Y2IrPdAl4 in Amm2, No. 38; ML-r2SCAN meta-GGA; resistivity–mean free path product (ρλ): 15.7 ×10⁻¹⁶ Ω m²
SrPt3B2 in P6/mmm, No. 191; ML-r2SCAN meta-GGA; resistivity–mean free path product (ρλ): 14.3 ×10⁻¹⁶ Ω m²
Eu3ZnSe2S4 in R-3, No. 148; ML-r2SCAN+U; resistivity–mean free path product (ρλ): 59.0 ×10⁻¹⁶ Ω m²
AgPt2Ge3 in Pm, No. 6; ML-r2SCAN meta-GGA; resistivity–mean free path product (ρλ): 18.3 ×10⁻¹⁶ Ω m²
Zn2Pt2Ga3 in Cmcm, No. 63; ML-r2SCAN meta-GGA; resistivity–mean free path product (ρλ): 14.9 ×10⁻¹⁶ Ω m²
Ta2Co10Mo3 in P-62m; ML-r2SCAN meta-GGA; resistivity–mean free path product (ρλ): 21.8 ×10⁻¹⁶ Ω m²
CrFeRh4Ga2 in P4/mmm, No. 123; ML-r2SCAN meta-GGA; resistivity–mean free path product (ρλ): 45.9 ×10⁻¹⁶ Ω m²
Mg3PtAg2 in P4/mmm, No. 123; ML-r2SCAN meta-GGA; resistivity–mean free path product (ρλ): 10.4 ×10⁻¹⁶ Ω m²